A fitted model's guesses for known or invented materials (not simulated directly):

We ran ML-hybrid DFT (HSE06) on OMg4 (P2/c, No. 13) and found that its estimated energy gap is 0.0 eV. When the In0.375Ga0.625As0.4375P0.5625/Al0.375Ga0.625As0.9375Sb0.0625 heterojunction on a (110) Ge substrate is calculated with ML-HSE06 + spin-orbit coupling (remark: this method failed a lab check), the barrier height for holes going from In0.375Ga0.625As0.4375P0.5625 to Al0.375Ga0.625As0.9375Sb0.0625 is -0.1 eV. When nickel aluminate (Cm, No. 8) is calculated with ML-r²SCAN+rVV10, the conduction-band effective mass is 11 m₀. When CaBeSi4O10 (P312) (at 300 K) is calculated with ML-DFT (r2SCAN), the lattice thermal conductivity κ_l in the absence of isotopic disorder is 5 W/m-K.